ML estimates (not first-principles results)

We ran ML-r²SCAN+rVV10 on Te21H16NSP (space group P-1) and found that its me* is 0.63 m_0. We ran ML-r²SCAN+U on FeCrO3 (space group Pna21) (remark: without LO-TO splitting) and found that its highest Γ-point phonon frequency is 710 cm-1. We ran ML-r²SCAN+rVV10 with HSE06 band edges on Li₃N(101̄0) deposited on TiO₂(101) (P4₂/mnm) and found that its ΔEv (Li₃N relative to TiO₂) is 2.09 eV. We ran ML-r2SCAN on Ir in Al at 650 K and found that its ΔG_seg at grain boundaries is -0.63 eV.